Compound, Space group, Theory, Remark, Result
triclinic Ag4 Cr1 O4, P1̄, ML-r2SCAN+U, -, predicted energy band gap 0.47 eV
monolayer Bi2Se3 on Td-MoTe2, -, ML-r2SCAN+rVV10 with HSE06 band edges, this method failed a lab check, n-type Schottky barrier -0.47 eV